compound, symmetry, case, theory, remark, (0/+1) defect level above the top of the valence band [eV]
AgMg₃InS₅, "P1, #1", In_Mg, ML-r²SCAN with HSE06 band edges, further charges may be stable, 2.7
tetragonal potassium tetrahydridoborate, -, Si_B, ML-r²SCAN with HSE06 band edges, further charges may be stable, 5.2
TbSF, P4/nmm, S on F's site, ML-r²SCAN with HSE06 band edges, further charges may be stable; 4f levels left out, 0.8
MnMo₂O₈, "P2₁3, #198", V_O, ML-HSE06 hybrid DFT, further charges may be stable, 3.1
GeO₂ (germanium(IV) oxide), "Pbcn, #60", Sb_Ge, ML-HSE06 hybrid DFT, further charges may be stable, 4.0
AgMgNbO₄, "Pnma, #62", Ag_Mg, ML-HSE06 hybrid DFT, further charges may be stable, 0.1
AgMg₂InSe₄, "I4̄2m, #121", vanadium substituting for magnesium, ML-r²SCAN+rVV10 with HSE06 band edges, further charges may be stable, 1.4
ZnCO₃ (zinc(II) carbonate), "R3̄c, #167", Cl_O, ML-r²SCAN with HSE06 band edges, further charges may be stable, 4.2